# Approximate values from a learned model for materials that may not exist (not simulated directly)

According to ML-r²SCAN with HSE06 band edges, the H(i) defect in Sr6TiO8 (strontium titanium oxide) in Fm-3m, #225 (in the growth environment that most promotes this defect) (remark: further charges may be stable) has a formation energy with Fermi level in mid gap of -0.02 eV. According to ML-r²SCAN+rVV10 with HSE06 band edges, the V(Cu) defect in ZnCu2SiTe4 in I-42m, #121 (in the growth environment that most promotes this defect) (remark: further charges may be stable) has a formation energy with Fermi level in mid gap of -0.12 eV. According to ML-r²SCAN with HSE06 band edges, the V(K) defect in KNbMoO6 (potassium niobium molybdenum oxide) in P3, #143 (in the growth environment that most promotes this defect) (remark: further charges may be stable) has a formation energy with Fermi level in mid gap of 1.15 eV. According to ML-r²SCAN with HSE06 band edges, Se vacancy in Cu2CdGeSe2S2 in C2 (in the growth that favours it most) (remark: further charges may be stable) has a formation energy with Fermi level in mid gap of 1.48 eV.